Predictions of a model fitted to DFT for possibly hypothetical materials (not first-principles results):

ML-r²SCAN with HSE06 band edges run on Hf7O16Sn in P1, #1, Se dopant on a Sn site, in the growth limit that most favours this defect (remark: further charges may be stable) finished: formation energy with Fermi level in mid gap = 1.2 eV
ML-PBEsol run on Ag2CoMg16SnSr2 in P6_3/mmc, #194 finished: bulk modulus = 42 GPa
ML-r²SCAN+rVV10 run on Br6Na2Sn in P-31m, #162 finished: bulk modulus = 16 GPa
ML-r²SCAN run on Pd5Y2Zn5 in Pmmm, #47 finished: shear modulus = 49 GPa
ML-r²SCAN run on Al2In4O9 (100) in C2/m, #12 finished: ionization energy = 6.5 eV
an ML model of a dielectric-dependent hybrid+SOC run on β-Al0.75Ga1.25O3/β-Al0.75In0.25GaO3 on β-Al0.25Ga1.75O3(010) (remark: this method failed a lab check) finished: hole barrier from the first layer into the second = 0.0 eV
ML-r²SCAN+rVV10 with HSE06 band edges run on film of Sr2Ta2O7(010) on SrWO4(001) finished: valence offset (film less substrate) = 0.3 eV
ML-r²SCAN run on Al2Ca3N4 in Pnna, #52 finished: hole mass = 2.3 m_e
ML-r²SCAN+rVV10 run on RbLiThTe3 in Cmcm, neutral Rb vacancy, Rb-rich finished: defect formation energy = 3.7 eV
ML-r²SCAN+U run on DyCrTeO6 in P-31c finished: mean electron mass = 1.0 m_e
ML-PBEsol run on B2Ta3 in P4/mbm, #127 finished: bulk modulus = 279 GPa
ML-r²SCAN+U run on CrO6SbSn in P4_2nm, #102 (remark: without LO-TO splitting) finished: top optical phonon = 790 cm-1
ML-r²SCAN run on Mn solute in Cu at 700 K finished: free energy of segregation to grain boundaries = -0.2 eV
ML-r²SCAN+rVV10 with HSE06 band edges run on Ca2Ta2O7(110) covered by Nb(110) (remark: this method failed a lab check) finished: electron barrier = 1.0 eV
ML-RPBE run on Re4As5Br4 in P21, (001) surface finished: adsorption energy of N by RPBE = 1.5 eV
ML-r²SCAN+rVV10 run on amorphous Al55Hf28Si17 oxide (remark: a learned potential made the glass) finished: density = 5.1 g/cm³
ML-r²SCAN+rVV10 run on ordered Ba0.5Sr0.5CaMgP2 (010) in P1, #1 finished: ionization energy = 3.3 eV
ML-r²SCAN run on Co2MgW in P4/mmm, #123 finished: plasma frequency = 3.6 eV
ML-HSE06 run on BaNiScTe3 in C2/m, #12 finished: predicted band gap = 0.6 eV
ML-HSE06+SOC run on Cd0.4375Zn0.5625Se–InP heterointerface, strained to InSb (110) (remark: this method failed a lab check) finished: hole barrier from the first layer into the second = -0.4 eV
ML-r²SCAN+U run on MgMo3O14Sr6 in P1, #1 (remark: without LO-TO splitting) finished: top optical phonon = 800 cm-1
an ML model of the study of adsorption in HSE06+D4 (starting from r²SCAN's structures) run on AuCaSnY (001) in C2/m, #12 finished: adsorption energy of CO by HSE06+D4 = -1.2 eV
ML-r²SCAN run on crystalline Ni3Al gate on ZrO2 (remark: a learned potential made the glass) finished: unrelaxed work of separation = 1.8 J/m²
ML-r²SCAN+rVV10 run on glassy (SiO2)0.503(B2O3)0.168(MgO)0.299(Al2O3)0.03 (remark: a learned potential made the glass) finished: formation energy = -2.9 eV/atom
ML-r²SCAN run on As3ScW (310) in Cmc2_1, #36 finished: work function = 4.6 eV
ML-r²SCAN run on CoPtZn6 in R-3m, #166 finished: predicted band gap = 0.0 eV
ML-r²SCAN+rVV10 run on glassy (HfO2)0.701(In2O3)0.195(La2O3)0.104 (remark: a learned potential made the glass) finished: Young's modulus = 119 GPa
ML-HSE06 run on Na2O4ZnZr in I-4, #82 finished: predicted band gap = 4.7 eV
ML-r²SCAN+rVV10 with HSE06 band edges run on Fm-3m HfN(100) on R-3m RbNdS2(0001) (remark: this method failed a lab check; 4f levels left out) finished: electron barrier = 2.4 eV
ML-r²SCAN run on Bi6MgO20P4 in P-1, #2 finished: energy of formation = -2.1 eV/atom
ML-r²SCAN+rVV10 with HSE06 band edges run on CaSe(100) covered by Pt(110) (remark: this method failed a lab check) finished: electron barrier = 1.3 eV
ML-r²SCAN+rVV10 run on O2Zn2P3 in C2/m finished: hole mass = 0.5 m_e